These notes report only estimates from a machine-learned model of what the named methods would give, not calculations or measurements. Some random noise has been added.

The table lists the ML-estimated r2SCAN meta-GGA dopant segregation energy (best interface site relative to the semiconductor interior, negative if the interface is preferred) for sulfur on a host lattice site at an interface site in the BaGe<sub>6</sub> (relaxed from COD 4341768)/Si(100) stack (remark: an idealized interface) as -3.69 eV.
For one manganese atom in an interstitial position at the buried interface of Ti<sub>0.8</sub>B<sub>0.2</sub>O<sub>1.63</sub>N<sub>0.18</sub>-covered SiGe(100) (remark: an idealized interface; a learned potential made the glass), ML-estimated r2SCAN meta-GGA gives the segregation energy as 0.0 eV.
What does ML-estimated r2SCAN meta-GGA give for the segregation energy (negative when the best interface site is more stable than a site inside the semiconductor) of the S_i defect at the HfRh/Si(100) interface (remark: an idealized interface)? -2.1 eV.
ML-estimated r2SCAN meta-GGA puts the segregation energy (negative when the best interface site is more stable than a site inside the semiconductor) for ScRh<sub>3</sub> on Si(100) with a single indium atom replacing Si at the interface (remark: an idealized interface) at -1.6 eV.
The short answer is that the ML-estimated r2SCAN meta-GGA segregation energy (dopant energy at the best interface site minus that inside the semiconductor) for the Sc_i defect at the interface that Si(111) forms with YGe (CrB type) (remark: an idealized interface) is -1.40 eV.
